Estimates for ideal, clean interfaces

Formula & Theory & Remark & Result \\
\hline
potassium (110) on top of titanium disilicide (111) (C54 structure) & surrogate r²SCAN+rVV10 & this method has passed no lab check, and failed one on pairs that react & separation work 1.02 J/m2 \\
orthorhombic Ir3Si4 (100)/orthorhombic Bi2GeO5 (100) stack & surrogate r²SCAN+rVV10 & this method failed a lab check: work of separation & ideal work of separation (W_sep) 2.51 J/m2 \\
P63/mmc Hf(0001) on Cmcm BaPdS2(110) & surrogate r²SCAN+rVV10 & this method failed a lab check: work of separation & ideal work of separation (W_sep) 3.2 J/m2 \\
hexagonal Sc5Si3 (0001)/cubic CoGa (111) stack & surrogate r²SCAN+rVV10 & - & ideal work of separation (W_sep) 3.82 J/m2 \\
Pm-3m SrHg(100) on P-6m2 MoP(10-10) & surrogate r²SCAN+rVV10 & - & ideal work of separation (W_sep) 2.35 J/m2 \\
tetragonal NbRu (110)/orthorhombic iridium monosilicide (101) stack & surrogate r²SCAN+rVV10 & - & ideal work of separation (W_sep) 4.61 J/m2 \\
cubic silver phosphate (110)/rhombohedral boron subphosphide (10-11) stack & surrogate r²SCAN+rVV10 & - & ideal work of separation (W_sep) 2.13 J/m2 \\
trigonal tantalum hemicarbide (0001)/orthorhombic LaRh (010) stack & surrogate r²SCAN+rVV10 & - & ideal work of separation (W_sep) 2.94 J/m2 \\
hexagonal Mo2GaC (0001)/cubic copper (110) stack & surrogate r²SCAN+rVV10 & - & ideal work of separation (W_sep) 4.12 J/m2 \\
orthorhombic Ti6Ge5 (110)/cubic NdHg (111) stack & surrogate r²SCAN+rVV10 & - & ideal work of separation (W_sep) 2.48 J/m2 \\
silicon carbide (100) (F-43m)/cubic Hg3S2Cl2 (100) stack & surrogate r²SCAN+rVV10 & - & ideal work of separation (W_sep) 2.55 J/m2 \\
CuPd (110) on top of palladium monosilicide (111) (MnP structure) & surrogate r²SCAN+rVV10 & this method has passed no lab check, and failed one on pairs that react & separation work 3.12 J/m2 \\
Pnma Cs2S(001) on F-43m InP(100) & surrogate r²SCAN+rVV10 & - & ideal work of separation (W_sep) 0.65 J/m2 \\
I-42m Cu2ZnGeS4(001) on Pnma BaI2(100) & surrogate r²SCAN+rVV10 & - & ideal work of separation (W_sep) 0.33 J/m2 \\
cubic MgPd (111)/cubic cobalt aluminide (100) stack & surrogate r²SCAN+rVV10 & - & ideal work of separation (W_sep) 3.65 J/m2 \\
La(111) on VC(001) (rock salt structure) & surrogate r²SCAN+rVV10 & this method has passed no lab check, and failed one on pairs that react & separation work 2.49 J/m2 \\